Learned estimates of DFT results for real and hypothetical materials (not calculations).

Within ML-r²SCAN shifted to the HSE06 gap, Si16C17 (P31m, No. 157) is found to have a birefringence Δn at long wavelengths of 0.0153.
Within ML-r²SCAN with spin–orbit coupling, Tm2CrN4 (Pnma) is found to have a VB spin splitting of 0.00 meV.
a-(SiO2)0.624(Na2O)0.229(BaO)0.102(P2O5)0.045 was studied in ML-r²SCAN+rVV10 (remark: a learned potential made the glass), where its ⟨CN_cation⟩ equals 4.65.
Within ML-r2SCAN meta-GGA, BiPdO (P4/nmm) is found to have an atomisation energy per atom of 3.66 eV/atom.
Within ML-r2SCAN meta-GGA, Ru4Cu2AuHg (R-3m) is found to have an energy of the lowest plasmon mode of 11.8 eV.
Within ML-r²SCAN+U shifted to the HSE06 gap, Sr6NiFeO8 (Pmmm) is found to have an α at 589 nm (direct transitions only) of 0.0 per μm.
Within ML-r2SCAN meta-GGA, Mg3P11 (Cm) is found to have a largest piezoelectric shear constant d of 5.9 pC/N.
Co13Th (Fm-3c, No. 226) was studied in ML-r2SCAN meta-GGA, where its 550 nm reflectance equals 59.3 %.
TiLi8O6 (P63cm, No. 185) was studied in ML-r2SCAN meta-GGA, where its mean LO phonon frequency ωLO equals 85.4 meV.
Within ML-r2SCAN meta-GGA, ScAgO2 (Cm, No. 8) is found to have an electron effective mass mn* (density of states) of 0.73 m0.
Within ML-r²SCANh, Al2Ga6Sb3N5 (F-43m) is found to have an estimated SOC-corrected band gap of 0.43 eV.
Within ML-HSE06 hybrid DFT, AgGdNd8Se4O10 (P4/nmm, No. 129) is found to have a refractive index of 2.34.